Properties predicted by machine learning (not calculations).

Formula; Symmetry; Functional; E_coh [eV/atom]
Re2Cr7Si3; P42/mmc, #131; ML-r2SCAN; 4.60
HgK6F8; Fm-3m, #225; ML-r2SCAN; 3.53
CrMnTi3SbF4; Pmm2, #25; ML-r2SCAN+rVV10; 4.89
Sn4Hg; I4/m, #87; ML-r2SCAN; 2.55
Rh5Sc; Cmmm; ML-r2SCAN; 5.67
K2TiZnO4; P2/m; ML-r2SCAN; 4.71
Ga3Mo2As; P63/mmc, #194; ML-r2SCAN; 3.88
Al7In24SbP32; P-43m, #215; ML-r2SCAN; 3.45
ordered Cs0.5K0.5Se; P-62m, #189; ML-r2SCAN+rVV10; 2.87
YHfZrCo2Ag5; Immm; ML-r2SCAN; 4.06
Pd2ZrSi2; I4/mmm, #139; ML-r2SCAN; 5.46
BiAlO4; P-421m; ML-r2SCAN+rVV10; 4.85
ZrLa3C4; I41/acd, #142; ML-r2SCAN; 6.30
Co2V3As4; C2/m, #12; ML-r2SCAN; 4.30
ScAlWO6; P312; ML-r2SCAN; 6.63
Ir4ZnAl4MgS14; Amm2, #38; ML-r2SCAN; 4.57